Estimates, from a fitted model

For each compound: ML-estimated energy gap [eV]; ML-estimated modulus of elasticity [GPa]; ML-estimated Debye temperature [K]; ML-estimated thermal conductivity [W/(m K)]; ML-estimated bulk modulus K [GPa]
Zn0.4Hg0.6S | 1.50, 59, 210, 1.03, 63
TeSiGa | 1.47, 57, 230, 10.8, 35.5
Na$_{0.2}$Cs$_{1.8}$ZnGe$_{3}$Te$_{8}$ | 1.10, 22.3, 130, 0.56, 15.7
Ba$_{3}$Lu$_{1.64}$Ho$_{0.36}$P$_{4}$S$_{16}$ (Pbcn) | 3.30, 42.6, 240, 0.94, 32.7
Cs$_{2}$HgGe$_{3}$Te$_{8}$ | 1.10, 22.3, 130, 0.441, 15.5
Ag$_{2}$SePbS$_{2}$ | 0.98, 29.3, 150, 0.312, 40.1
Ru$_{2}$Mo$_{2}$Se$_{9}$ (P2$_{1}$/c) | 0.91, 55, 210, 4.30, 35.7
Gd$_{2}$PbSnTe$_{4}$ | 0.54, 58, 180, 0.74, 41.7
GeP2H16Ga0.3C5.7Br2 | 3.61, 12.1, 220, 1.74, 8.9
VSCl$_{3}$ | 1.73, 20.0, 190, 1.25, 13.5
Be$_{2}$CdSb$_{2}$ | 0.48, 70, 260, 4.34, 59
Cu2CdSn2S6 | 1.17, 67, 260, 1.38, 63
Rb₂ZrGeSe₅ | 1.82, 31.6, 180, 0.63, 20.1
ordered HfSe$_{0.4}$S$_{1.6}$ | 1.73, 65, 220, 5.7, 38.9
K$_{2}$Mg$_{3}$Te$_{4}$ | 3.08, 27.1, 180, 1.26, 22.4
GaTe$_{0.07}$S$_{0.93}$ | 2.45, 51, 240, 6.0, 35.5